Machine-learning estimates, not calculations

Pmmn RuB2(110) on P63/mmc PtSn(10-10) by ML-r2SCAN+rVV10 → work of separation 2.15 J/m²
tetragonal Co2B (101)/tetragonal CuInSe2 (110) interface by ML-r2SCAN+rVV10 (remark: this method failed a lab check: work of separation) → work of separation 1.73 J/m²
Pm-3m ScPt3(111) on P6/mmm LaCu2(10-10) by ML-r2SCAN+rVV10 → work of separation 3.29 J/m²
orthorhombic PbO (100)/monoclinic Al2O3 (100) interface by ML-r2SCAN+rVV10 → work of separation 0.4 J/m²
cubic NbO (100)/orthorhombic In4Se3 (010) interface by ML-r2SCAN+rVV10 (remark: this method failed a lab check: work of separation) → work of separation 1.08 J/m²
monoclinic TaSe3 (10-2)/cubic Nb3Ge (110) interface by ML-r2SCAN+rVV10 → work of separation 2.37 J/m²
hexagonal Ni3N (0001)/NaCl-type HoS (100) interface by ML-r2SCAN+rVV10 → work of separation 2.47 J/m²
hexagonal AuSn (10-11)/cubic BaMoO3 (100) interface by ML-r2SCAN+rVV10 → work of separation 1.19 J/m²
Pnma Cr3C2(001) on R-3m NaYS2(10-14) by ML-r2SCAN+rVV10 (remark: this method failed a lab check: work of separation) → work of separation 1.6 J/m²
hexagonal ZrB2 (11-20)/monoclinic SrAl4O7 (110) interface by ML-r2SCAN+rVV10 (remark: this method failed a lab check: work of separation) → work of separation 2.57 J/m²
Sb (0001)/CaSnO3 (001) (orthorhombic perovskite type) by ML-r2SCAN+rVV10 (remark: this method failed a lab check: a work of adhesion's change between two substrates) → work of separation 0.44 J/m²
Ca (111)/OsO2 (101) (rutile type) by ML-r2SCAN+rVV10 (remark: this method has passed no lab check, and failed one on pairs that react) → work of separation 3.07 J/m²